Estimated by a model fitted to DFT

According to ML-predicted r2SCAN+rVV10, TaNi$_2$ (112) (I4/mmm) covered by Al (100) (Fm$\bar{3}$m) has a W$_{sep}$ of 4.59 J m-2.
According to ML-predicted r2SCAN+rVV10, AgAlSe$_2$ (103) (I$\bar{4}$2d) covered by IrGe (001) (Pnma) (remark: this method failed a lab check: work of separation) has a W$_{sep}$ of 1.6 J m-2.
According to ML-predicted r2SCAN+rVV10, Cu$_3$Al (021) (Pmmn) covered by Hf$_3$Ge$_2$ (111) (P4/mbm) has a W$_{sep}$ of 3.16 J m-2.
According to ML-predicted r2SCAN+rVV10, Pnnm PtGe2(010) on Fd-3m LaNi2(100) has a W$_{sep}$ of 2.7 J m-2.
At the ML-predicted r2SCAN+rVV10 level, P63/mmc Mg(0001) on I-42d CuAlSe2(101) (remark: this method failed a lab check: work of separation) shows a W$_{sep}$ of 0.78 J m-2.
At the ML-predicted r2SCAN+rVV10 level, TaNi$_3$ (001) (Pmmn) covered by NdGa$_2$ (0001) (P6/mmm) shows a W$_{sep}$ of 3.43 J m-2.
According to ML-predicted r2SCAN+rVV10, MgGeAs$_2$ (001) (I$\bar{4}$2d) covered by InP (110) (F$\bar{4}$3m) has a W$_{sep}$ of 1.3 J m-2.
At the ML-predicted r2SCAN+rVV10 level, WSe$_2$ (0001) (P6$_3$/mmc) covered by TiRe (100) (Pm$\bar{3}$m) (remark: this method failed a lab check: work of separation) shows a W$_{sep}$ of 1.25 J m-2.
According to ML-predicted r2SCAN+rVV10, CaTi$_2$O$_4$ (001) (Cmcm) covered by NbAu$_2$ (10$\bar{1}$1) (P6/mmm) has a W$_{sep}$ of 2.38 J m-2.
At the ML-predicted r2SCAN+rVV10 level, P63/mmc Al5C3N(0001) on R3m Ga3PO7(11-20) shows a W$_{sep}$ of 1.79 J m-2.
At the ML-predicted r2SCAN+rVV10 level, Co$_2$Al$_9$ (101) (P2$_1$/c) covered by Cu$_2$SnTe$_3$ (101) (Imm2) shows a W$_{sep}$ of 1.66 J m-2.
According to ML-predicted r2SCAN+rVV10, AlF$_3$ (01$\bar{1}$2) (R$\bar{3}$c) covered by Nb$_2$Se$_3$ (10$\bar{1}$) (P2$_1$/m) (remark: this method failed a lab check: work of separation) has a W$_{sep}$ of 0.25 J m-2.
At the ML-predicted r2SCAN+rVV10 level, Cmcm TaB(010) on F-43m BeSe(100) (remark: this method failed a lab check: work of separation) shows a W$_{sep}$ of 2.58 J m-2.
At the ML-predicted r2SCAN+rVV10 level, P63/mmc Tm(10-11) on Pmmn RuB2(110) shows a W$_{sep}$ of 4.2 J m-2.
At the ML-predicted r2SCAN+rVV10 level, Tl (0001)/spinel-type MgGa$_2$O$_4$ (001) (remark: this method failed a lab check: a work of adhesion's change between two substrates) shows a W$_{sep}$ of 0.52 J m-2.
According to ML-predicted r2SCAN+rVV10, R-3m Al4C3(0001) on R-3m TlBiTe2(0001) has a W$_{sep}$ of 0.36 J m-2.